# Properties predicted by machine learning (not calculations)

TlNbWO6 (Imma), W migration by the vacancy mechanism, charge: 2, path: the easiest by ML-HSE06 on a learned potential's paths -> migration barrier 2.76 eV
Cs5Ag2PO4 (Pmn21), Cs migration by the vacancy mechanism, charge: 2, path: the easiest by ML-r2SCAN on a learned potential's paths -> migration barrier 0.42 eV
CoRh7 (P-6m2), rhodium vacancy migration, path: the easiest by ML-r2SCAN on a learned potential's paths -> migration barrier 1.61 eV
trigonal iron thiogallate, interstitial sulfur diffusion, path: the easiest by ML-HSE06 on a learned potential's paths -> migration barrier 0.61 eV
Sr2CdS3 (Cc), interstitial sulfur diffusion, path: the easiest by ML-r2SCAN+rVV10 on a learned potential's paths -> migration barrier 0.61 eV
Nb3Be2 (P4/mbm), interstitial niobium diffusion, path: the easiest by ML-r2SCAN on a learned potential's paths -> migration barrier 0.20 eV
BIr2Ru3 (R3), boron vacancy migration, path: the easiest by ML-r2SCAN on a learned potential's paths -> migration barrier 2.32 eV
Ba5CaO6 (C2/m), oxygen vacancy migration, ion charge: -2, path: the easiest by ML-HSE06 on a learned potential's paths -> migration barrier 0.74 eV
Pb3Ga3Si2SbO14 (P321), lead vacancy migration, ion charge: 2, path: the easiest by ML-r2SCAN on a learned potential's paths -> migration barrier 1.79 eV
NbSbO4 (Cc), oxygen vacancy migration, ion charge: -2, path: the easiest by ML-HSE06 on a learned potential's paths -> migration barrier 0.66 eV
Ba6RuSc (P-31c), barium vacancy migration, path: the easiest by ML-r2SCAN on a learned potential's paths -> migration barrier 0.42 eV
Ca2NpFe4As3P12 (P21), Np migration by the vacancy mechanism, charge: 2, path: the easiest by ML-HSE06 on a learned potential's paths -> migration barrier 2.96 eV
LiYPtSn (P21/c), Y migration by the interstitial mechanism, path: the easiest by ML-r2SCAN on a learned potential's paths -> migration barrier 1.02 eV
Sr3VO5 (Imma), Sr migration by the interstitial mechanism, charge: 3, path: the easiest by ML-r2SCAN+U on a learned potential's paths -> migration barrier 0.42 eV
CdZnTe2 (P-4m2), Zn migration by the vacancy mechanism, charge: 2, path: the easiest by ML-HSE06 on a learned potential's paths -> migration barrier 1.32 eV
GeLi2O3 (I-4), germanium vacancy migration, ion charge: 2, path: the easiest by ML-HSE06 on a learned potential's paths -> migration barrier 1.47 eV